Approximate values from a learned model for possibly hypothetical materials.

Cr-Fe-Au-Al compound CrFeAuAl2 [Cmcm], (130) surface plane by ML-r2SCAN => WF 4.5 eV
PbGeO4 [I4_1md], substitutional N impurity at the O site (N_O) by ML-r²SCAN with HSE06 band edges (remark: further charges may be stable) => acceptor ionization energy (1-/0) 1.7 eV
Ca-Au-Ga compound CaAu2Ga5 [P3m1], (01-11) surface plane by ML-r2SCAN => WF 4.0 eV
1L gallium telluride contacted by cobalt disilicide (111) by ML-r²SCAN+rVV10 with HSE06 band edges (remark: this method failed a lab check) => barrier height ΦBn 1.3 eV
(Ta2O5)0.439(TiO2)0.475(WO3)0.086 glass by ML-r²SCAN+rVV10 (remark: a learned potential made the glass) => mass per unit volume 6.5 g cm⁻³
1L molybdenum ditelluride contacted by silver(111) by ML-r²SCAN+rVV10 => unrelaxed interfacial cleavage energy 0.8 J m-2
TiMnBi4PbRaSi12O36 [P3] by ML-G0W0 with spin-orbit coupling => predicted band gap 4.0 eV
calcium stannate/LaScxIn1−xO3 (x = 0.5) interface, strained to Sr0.5Ca0.5HfO3 (001) by an ML model of a dielectric-dependent hybrid with spin–orbit coupling (remark: this method failed a lab check) => valence band step from LaSc0.5In0.5O3 to CaSnO3 -0.8 eV
Cs3CoF5 [I4/mcm] by ML-r²SCAN+U and HSE06 => high-frequency dielectric constant 2.2
barium molybdenum oxide BaMo3O10 [P2_1/c], (010) surface plane by ML-r2SCAN => IP 7.3 eV
copper silver manganese silicide Cu3Ag6Mn2Si2 [I-43m] by ML-r2SCAN => formation enthalpy 0.0 eV atom⁻¹
zinc titanium oxide ZnTiO3 [R3c], substitutional Cl impurity at the O site (Cl_O) by ML-HSE06 (remark: further charges may be stable) => (0/1+) level relative to the valence band maximum 3.8 eV